compound & space group & method & result \\
\hline
LaGaCu & P-62m & ML-DFT (r2SCAN) & ε_1 at 633 nm -0.6 \\
GaTi3Zn2 & Cmmm & ML-DFT (r2SCAN) & worst-axis ρ_0λ 26.5 ×10⁻¹⁶ Ω m² \\